Estimates, from a fitted model

Columns: ML-estimated average atomic volume [Å³]; ML-estimated bulk modulus [GPa]
GdAuCo: 18.73, 102
Sm$_{2}$Mo$_{2}$H$_{12}$C$_{10}$N$_{11}$: 12.30, 22.0
Na$_{6}$Mg$_{3}$In$_{4}$O$_{12}$: 11.54, 107
EuGaAs: 25.0, 48.4
EuHf$_{2}$(SN)$_{2}$: 16.99, 121
Eu$_{2}$CdPt$_{2}$: 23.9, 74
SrCoSiH: 16.86, 65
La3FeP5: 21.3, 90
Na$_{3}$La$_{2}$C$_{4}$O$_{12}$F: 12.13, 74
AlTe$_{0.6}$O$_{0.4}$Br: 28.8, 15.4
Nd$_{0.1}$P$_{2}$Bi$_{8.9}$ClO$_{18}$: 15.44, 63
HfLi2BaSe4: 25.7, 32.9
K$_{2}$CrSO$_{12}$Cl$_{2}$: 15.39, 19.0
SnSb$_{2}$O$_{6}$: 13.03, 115
ZrRbF$_{5}$: 15.92, 27.6
ordered In$_{0.5}$Ga$_{0.5}$F$_{2}$: 15.49, 29.7
Hg5Cd6: 22.0, 41.6
TiH$_{10}$C$_{4}$SO$_{2}$: 9.85, 11.5
Cs$_{2}$Se: 44.1, 13.8
Sr$_{8}$Dy$_{6}$Si$_{6}$Sb$_{4}$O$_{23}$: 16.40, 87
Na2Gd2MgGe4O12F2: 13.03, 99
Ag$_{0.3}$Na$_{0.7}$NdTe$_{2}$: 31.4, 34.4